Machine-learning estimates, not calculations

Task: estimate the ML-r2SCAN+rVV10 result for cubic Si(111) on a tetragonal Ca$_4$Bi$_2$O(001) substrate.
Answer: work of separation 1.2 J m-2

Q: What does ML-r2SCAN+rVV10 give for tetragonal CuAl$_2$(110) on a cubic LuPd(100) substrate?
A: The work of separation is 2.94 J m-2.

Task: estimate the ML-r2SCAN+rVV10 result for orthorhombic NdRhO$_3$(100) on a rhombohedral SrCN$_2$(01$\bar{1}$2) substrate.
Answer: work of separation 1.56 J m-2

Q: What does ML-r2SCAN+rVV10 give for hexagonal YCu$_5$(11$\bar{2}$1) on a rhombohedral RbTbSe$_2$(10$\bar{1}$4) substrate (remark: this method failed a lab check: work of separation)?
A: The work of separation is 1.06 J m-2.

Q: What does ML-r2SCAN+rVV10 give for cubic YH$_2$(111) on a hexagonal GaN(0001)B substrate (remark: this method failed a lab check: work of separation)?
A: The work of separation is 2.33 J m-2.

Q: What does ML-r2SCAN+rVV10 give for tetragonal IrO$_2$(110) on an orthorhombic RuAs$_2$(101) substrate (remark: this method failed a lab check: work of separation)?
A: The work of separation is 2.48 J m-2.

Q: What does ML-r2SCAN+rVV10 give for cubic Li$_2$Te(110) on an orthorhombic InS(010) substrate?
A: The work of separation is 0.68 J m-2.

Task: estimate the ML-r2SCAN+rVV10 result for cubic Ag(110) on a rhombohedral CrI$_3$(0001) substrate (remark: this method failed a lab check: work of separation).
Answer: work of separation 0.6 J m-2

Task: estimate the ML-r2SCAN+rVV10 result for cubic Ca(111) on a TaN(10$\bar{1}$0) (P$\bar{6}$m2) substrate.
Answer: work of separation 2.19 J m-2

Task: estimate the ML-r2SCAN+rVV10 result for AgMg(110) on SnO2(110) (rutile structure) (remark: this method failed a lab check: a work of adhesion's change between two substrates).
Answer: work of separation 2.01 J m-2

Q: What does ML-r2SCAN+rVV10 give for cubic TaIr$_3$(100) on a monoclinic As$_2$Te$_3$(001) substrate (remark: this method failed a lab check: work of separation)?
A: The work of separation is 3.29 J m-2.

Q: What does ML-r2SCAN+rVV10 give for orthorhombic YGe(010) on an orthorhombic ZrSi$_2$(010) substrate?
A: The work of separation is 2.63 J m-2.